Surrogate-model predictions

| formula | symmetry | case | functional | result |
|---|---|---|---|---|
| InP | F-43m | +2 state of interstitial Zr, zinc-blende | estimated r2SCAN | migration barrier 1.39 eV |
| LiTaO3 | - | +2 state of diffusing Ge interstitials, rhombohedral | ML-predicted HSE06 | migration enthalpy 1.74 eV |